Estimated by a model fitted to DFT

formula	method	remark	interface separation energy [J/m^2]
tetragonal TaRu(110) covered by tetragonal Ta₃B₂(110)	ML-predicted r²SCAN+rVV10	-	6.54
Cmcm YSi(010) on P-3m1 HfTe2(0001)	ML-predicted r²SCAN+rVV10	-	1.21
tetragonal Si₃Ge(112) [diamond structure (110)] covered by cubic TlBr(100)	ML-predicted r²SCAN+rVV10	-	0.36
orthorhombic Fe₃C(010) covered by hexagonal NbB₂(0001)	ML-predicted r²SCAN+rVV10	-	5.27
orthorhombic Pd₇Se₄(110) covered by cubic CoSi(111)	ML-predicted r²SCAN+rVV10	-	3.02
cubic Laves phase NdMg₂(110) covered by tetragonal CuAl₂(110)	ML-predicted r²SCAN+rVV10	-	2.29
Ccce AuSn4(010) on Pm-3m SrMg(100)	ML-predicted r²SCAN+rVV10	-	1.58
orthorhombic KO(110) covered by hcp Er(0001)	ML-predicted r²SCAN+rVV10	this method failed a lab check: work of separation	2.26